These calculated values have been blurred a little, so none is exact

Formula	Space group	System	Theory	Remark	Result
monoclinic HfO2	-	Sc substituting for Hf paired with Ti substituting for Hf	approximate HSE06	the host may rearrange around Sc_Hf–Ti_Hf(+1)	charge-state transition level (0/+1) referenced to the VBM -0.16 eV
β-Si3N4	P63/m	B on Si's site next to Ge on Si's site	approximate HSE06	some electrons of B_Si–Ge_Si(-3) may be the host's own	charge-state transition level (−3/−1) referenced to the VBM 4.93 eV
alpha-Al2O3	-	C substituting for Al paired with F substituting for O	approximate HSE06	C_Al–F_O can rearrange into a lower defect	charge-state transition level (+2/+3) referenced to the VBM 0.38 eV
BN	F-43m	C on N's site next to Si on B's site	approximate HSE06	-	charge-state transition level (0/+1) referenced to the VBM -0.21 eV
alpha-quartz SiO2	P3221	C on O's site next to Ge on Si's site	approximate HSE06	C_O–Ge_Si(+2) has rearranged away from the named sites; C_O–Ge_Si can rearrange into a lower defect	charge-state transition level (0/+2) referenced to the VBM 2.64 eV